Surrogate-model predictions

Fm-3m Co2FeAl(110) on F-43m InP(100) by estimated r²SCAN+rVV10 (remark: this method failed a lab check: work of separation) → work of separation 2.6 J/m^2
cubic V3Si(100)/orthorhombic Co2Si(001) by estimated r²SCAN+rVV10 → work of separation 4.4 J/m^2